Estimated by a model fitted to DFT

According to ML-estimated r²SCAN+rVV10, the Cmcm ZrGe2(021)/P-43n Ag3PO4(110) interface (remark: this method failed a lab check: work of separation) has a work of separation of 1.41 J/m².
According to ML-estimated r²SCAN+rVV10, the Pnma PdGe(111)/Fm-3m Li2S(111) interface (remark: this method failed a lab check: work of separation) has a work of separation of 0.88 J/m².
At the ML-estimated r²SCAN+rVV10 level, the Pmmn Cu3Ge(001)/P-3m1 SrZn2P2(10-11) interface (remark: this method failed a lab check: work of separation) shows a work of separation of 1.17 J/m².
According to ML-estimated r²SCAN+rVV10, the Pm-3m CsPbBr3(110)/P63/mmc MoSe2(0001) interface has a work of separation of 0.21 J/m².
According to ML-estimated r²SCAN+rVV10, the P63mc BeO(11-20)/Pmn21 Te2SO7(010) interface has a work of separation of 0.28 J/m².
At the ML-estimated r²SCAN+rVV10 level, the Pm-3n Mo3Ge(100)/I4/mmm VNi3(001) interface shows a work of separation of 4.97 J/m².
At the ML-estimated r²SCAN+rVV10 level, Pb(111)/B-terminated Ta2B(001) (CuAl2 structure) (remark: this method has passed no lab check, and failed one on pairs that react) shows a work of separation of 1.76 J/m².
At the ML-estimated r²SCAN+rVV10 level, Fm-3m Cu(111) on C2/c LaNbO4(110) (remark: this method failed a lab check: work of separation) shows a work of separation of 0.8 J/m².
According to ML-estimated r²SCAN+rVV10, the P4/mmm PdHg(110)/P-6m2 LiPd(10-10) interface has a work of separation of 2.41 J/m².
According to ML-estimated r²SCAN+rVV10, the R-3m Sr3V2O8(0001)/R-3c AlF3(0001) interface has a work of separation of 0.53 J/m².
At the ML-estimated r²SCAN+rVV10 level, Bi(0001) on YF3(111) (β-YF3 structure) (remark: this method failed a lab check: a work of adhesion's change between two substrates) shows a work of separation of 0.28 J/m².
According to ML-estimated r²SCAN+rVV10, P6/mmm TiB2(10-11) on I4/mcm CuAl2(211) has a work of separation of 2.86 J/m².
At the ML-estimated r²SCAN+rVV10 level, the Fd-3m La2Sn2O7(100)/I41/a SrMoO4(001) interface shows a work of separation of 1.16 J/m².
According to ML-estimated r²SCAN+rVV10, V(110)/Zr-terminated SrZrO3(010) (orthorhombic perovskite structure) (remark: this method failed a lab check: a work of adhesion's change between two substrates) has a work of separation of 2.1 J/m².
According to ML-estimated r²SCAN+rVV10, the I4/mmm TiAl3(001)/Fm-3m TiN(100) interface has a work of separation of 2.05 J/m².
At the ML-estimated r²SCAN+rVV10 level, the Im-3m Li(111)/P63/mmc Mg(0001) interface shows a work of separation of 1.13 J/m².
According to ML-estimated r²SCAN+rVV10, the P3121 BaZnO2(01-12)/F-43m CdS(100) interface has a work of separation of 1.07 J/m².
At the ML-estimated r²SCAN+rVV10 level, the P63/mmc Sr(0001)/Pm-3m MgPd(111) interface shows a work of separation of 2.4 J/m².
At the ML-estimated r²SCAN+rVV10 level, Zn(0001)/Ti-terminated Ti2AlN(0001) (211 MAX structure) (remark: this method has passed no lab check, and failed one on pairs that react) shows a work of separation of 3.43 J/m².
At the ML-estimated r²SCAN+rVV10 level, P312 SrGeTeO6(0001) on P-3m1 Er2O2Se(0001) shows a work of separation of 0.5 J/m².
According to ML-estimated r²SCAN+rVV10, the I4/m Nb5Se4(110)/I4/mmm Ca4Bi2O(001) interface (remark: this method failed a lab check: work of separation) has a work of separation of 0.61 J/m².
According to ML-estimated r²SCAN+rVV10, the Pm-3n Mo3Ge(100)/Fm-3m RbF(100) interface (remark: this method failed a lab check: work of separation) has a work of separation of 0.76 J/m².
According to ML-estimated r²SCAN+rVV10, the Fm-3m Ir2P(100)/R-3m Ca2PI(10-14) interface (remark: this method failed a lab check: work of separation) has a work of separation of 2.16 J/m².
According to ML-estimated r²SCAN+rVV10, the P6/mmm NdGa2(10-11)/P63/mmc PtSn(10-10) interface has a work of separation of 1.99 J/m².